Source of all values: a machine-learned model estimating the named method's output, not calculations or measurements. Some random noise has been added.

The ML-HSE06 value of the binding energy (separated minus paired, all defects neutral) for a complex of Cd on the Si sublattice and one O atom in place of a host Si atom at nearest-neighbour separation in Si is 2.0 eV.
Property: segregation energy (final minus initial energy as the dopant leaves the semiconductor interior for the best interface site); system: interstitial Zr at the junction of La2Ni3 and Si(110) (remark: an idealized interface); ML-r2SCAN value: -2.2 eV.
When a pair of adjacent defects in HfZrO4 (Pc) comprising Si occupying one O site and Cd occupying one Hf site is treated with ML-HSE06, the pair binding energy (neutral charge states, negative if unbound) is 3.9 eV.
Here the relaxed adhesion energy (work per area to split the interface, minimized over which surface keeps the impurity) for the Fe(110)/NaCl(110) (rock salt structure) boundary decorated with Al at 1/3 monolayer coverage (remark: not checked against measurements) is given by ML-r2SCAN as about 0.4 J/m2.
In the case of the nearest-neighbour configuration of a single Pt interstitial and Pt at an interstitial site in α-Al2O3, the binding energy (neutral pair relative to its separate neutral parts, positive if bound) from ML-HSE06 is 2.7 eV.
